Machine-learning estimates, not calculations

- orthorhombic RbO (011) covered by tetragonal Pt3Ge (211): estimated r2SCAN+rVV10 (remark: this method failed a lab check: work of separation) ideal work of separation 0.7 J/m²
- cubic RbF (100) covered by oP10-CrB4 (101): estimated r2SCAN+rVV10 (remark: this method failed a lab check: work of separation) ideal work of separation 0.4 J/m²
- P4/mmm NbIr(110) on R-3m NaN3(11-20): estimated r2SCAN+rVV10 (remark: this method failed a lab check: work of separation) ideal work of separation 1.3 J/m²
- rhombohedral InF3 (0001) covered by cubic Rb2Te (111): estimated r2SCAN+rVV10 ideal work of separation 0.5 J/m²
- orthorhombic Sc2S3 (001) covered by tetragonal Cu2ZnGeS4 (110): estimated r2SCAN+rVV10 ideal work of separation 0.9 J/m²
- I4/mmm Ba2ZnN2(001) on P4mm BaTiO3(100): estimated r2SCAN+rVV10 ideal work of separation 3.1 J/m²
- P4/nmm HfSiS(001) on Pnnm FeP2(101): estimated r2SCAN+rVV10 (remark: this method failed a lab check: work of separation) ideal work of separation 0.9 J/m²
- α-GaGeTe (0001) covered by C15 LuIr2 (111): estimated r2SCAN+rVV10 (remark: this method failed a lab check: work of separation) ideal work of separation 1.3 J/m²